Estimated by a model fitted to DFT

Ta₃AlC₂(0001) on a Li₂S(110) substrate; ML-estimated r²SCAN+rVV10 (remark: this method failed a lab check: work of separation); work of separation 1.46 J m-2
Fm-3m Cu(110) on Pm-3m RuAl(100); ML-estimated r²SCAN+rVV10; work of separation 4.05 J m-2
K(100) on a Nb₅Ge₃(110) substrate; ML-estimated r²SCAN+rVV10; work of separation 1.21 J m-2
Pm-3m TlBr(110) on R-3m Ge4As2Te7(0001); ML-estimated r²SCAN+rVV10; work of separation 0.3 J m-2
ScPt(110) on a MgB₂(101̄0) substrate; ML-estimated r²SCAN+rVV10; work of separation 3.51 J m-2
P4/mbm YB4(100) on I4/mmm Dy2O2Te(102); ML-estimated r²SCAN+rVV10 (remark: this method failed a lab check: work of separation); work of separation 1.95 J m-2
MnGa(001) on an YB₄(110) substrate; ML-estimated r²SCAN+rVV10; work of separation 3.65 J m-2
V₃B₄(001) on a KPrS₂(101̄4) substrate; ML-estimated r²SCAN+rVV10 (remark: this method failed a lab check: work of separation); work of separation 1.42 J m-2
cubic La(100) on a PrMg(100) substrate; ML-estimated r²SCAN+rVV10; work of separation 1.57 J m-2
BaMoO₃(100) on a BaZrN₂(001) substrate; ML-estimated r²SCAN+rVV10 (remark: this method failed a lab check: work of separation); work of separation 3.42 J m-2
GaAs(111)B on a Mg₃Sb₂(0001) substrate; ML-estimated r²SCAN+rVV10; work of separation 1.29 J m-2
Ta(100) on a Li₂Se(110) substrate; ML-estimated r²SCAN+rVV10 (remark: this method failed a lab check: work of separation); work of separation 1.11 J m-2
Ag(111) on Ta-ended Ta2N(0001) (ε-Fe2N structure); ML-estimated r²SCAN+rVV10 (remark: this method has passed no lab check, and failed one on pairs that react); work of separation 3.22 J m-2
V₃Sn(110) on a FePd(001) substrate; ML-estimated r²SCAN+rVV10; work of separation 6.21 J m-2
CoSn₂(110) on a Cu(111) substrate; ML-estimated r²SCAN+rVV10; work of separation 2.15 J m-2
NiSb(101̄1) on a LuS(100) substrate; ML-estimated r²SCAN+rVV10; work of separation 2.13 J m-2
Li(110) on a RuO₂(110) substrate; ML-estimated r²SCAN+rVV10; work of separation 3.47 J m-2
TiAlN₂(001) [rock salt (100)] on a FeNi₃(111) substrate; ML-estimated r²SCAN+rVV10; work of separation 3.03 J m-2
MgB₉N(0001) on a hexagonal MoS₂(0001) substrate; ML-estimated r²SCAN+rVV10; work of separation 0.7 J m-2
Mo₃Al₂C(100) on an ErSb(100) substrate; ML-estimated r²SCAN+rVV10; work of separation 2.29 J m-2
Pm-3m CoGa(110) on P63/mcm Zr5Al3C(10-10); ML-estimated r²SCAN+rVV10; work of separation 3.49 J m-2
PtCoO₂(0001) on a Cs₂P₃(001) substrate; ML-estimated r²SCAN+rVV10 (remark: this method failed a lab check: work of separation); work of separation 1.12 J m-2
MoO₃(100) on a ZnSiAs₂(110) substrate; ML-estimated r²SCAN+rVV10; work of separation 0.68 J m-2
Nb₂GaC(0001) on a K₃Sb(0001) substrate; ML-estimated r²SCAN+rVV10 (remark: this method failed a lab check: work of separation); work of separation 1.49 J m-2
CoSi(111) on a TiSi₂(001) [Fddd] substrate; ML-estimated r²SCAN+rVV10; work of separation 4.17 J m-2
HoTe(100) on a SmRh(111) substrate; ML-estimated r²SCAN+rVV10; work of separation 2.01 J m-2
Cmcm TaB(010) on Fm-3m CdF2(110); ML-estimated r²SCAN+rVV10 (remark: this method failed a lab check: work of separation); work of separation 2.89 J m-2
YbIn(110) on a Sb(0001) substrate; ML-estimated r²SCAN+rVV10; work of separation 1.03 J m-2
Im-3m Na(110) on Fm-3m Fe3Si(110); ML-estimated r²SCAN+rVV10; work of separation 1.18 J m-2
CaSO₄(001) on a TbPO₄(100) substrate; ML-estimated r²SCAN+rVV10; work of separation 0.92 J m-2
Ta₂N(0001) on a MoSe₂(0001) substrate; ML-estimated r²SCAN+rVV10 (remark: this method failed a lab check: work of separation); work of separation 1.63 J m-2
Pm-3m TiRe(111) on R-3m NaLuS2(0001); ML-estimated r²SCAN+rVV10 (remark: this method failed a lab check: work of separation); work of separation 1.04 J m-2